Estimates, from a fitted model

For each compound: ML-estimated thermal conductivity [W/(m K)]; ML-estimated mean atomic volume [Å³]; ML-estimated highest phonon frequency [cm⁻¹]; ML-estimated modulus of compression [GPa]; ML-estimated shear modulus [GPa]
Ba0.95Co0.05O: 1.4 20.8 283 74 33.5
In₈HgTe₁₃: 0.79 34.8 185 26.9 13.5
Yb₂TlFeSbS₆: 1.0 23.5 354 49.5 22.2
K₄Ce₂PO₄F₉ (P2₁/c): 1.4 16.42 935 34.5 17.1
YSbGe: 13 23.7 211 75 42.4
GdPd₃O₄: 5.9 12.33 596 191 55
CsTaS₃: 0.8 27.7 421 24.0 12.8
LaSbP₂O: 2.4 21.3 584 64 33.2
KAlTe₂ (I4̄2d): 1.4 33.3 333 20.1 11.2
Nd3InNiPd2S11: 1.4 20.6 376 71 31.2
Cs₂LaGa₂Cl₁₁: 0.54 31.5 364 13.9 6.4
dinickel germanide: 22 11.61 288 178 49.1
GaGeTe₃: 1.0 29.8 300 35.1 15.9
Yb₀.₀₅Y₀.₉₅PdSb: 2.0 22.9 189 94 43.9
Cu₃NbS₂.₉₁Se₁.₀₉: 3.0 20.8 423 43.7 26.5
Rb5In3Bi4: 0.8 40.7 154 17.9 8.6
BiPSe₄: 1.0 27.0 454 28.6 13.1
Al₀.₇In₀.₃As: 9 24.0 365 71 37.5
Co₃Ge₂S₂: 3.0 13.78 411 119 69
TaFeAs: 10 14.62 297 191 99
Sr₂GdNbO₆ (C2/m): 2.2 14.27 765 141 66
TiS₃O₈: 2.1 14.22 1214 18.2 16.5
LiY0.27Lu0.73F4: 3.8 11.68 504 85 35.6
TeSb₂I₁₀: 0.39 43.0 184 10.7 6.1
ZnSnAs₀.₀₆Sb₁.₉₄: 3.0 30.8 214 52 24.2
Cs₆Tl₂Sb₃: 0.44 45.4 148 14.1 6.0
CuBiS1.84Se0.16: 0.50 21.8 317 53 24.0
InSb₀.₉₆P₀.₀₄: 6.8 33.7 239 48.1 22.5
YbMg₂C₂: 7.6 14.30 671 98 60
ScFeP: 6.9 14.19 398 140 87
YbBe0.6Zn1.4P2: 3.4 18.08 483 79 49.0
RbPrZnTe₃ (Cmcm): 0.8 35.5 181 20.5 12.5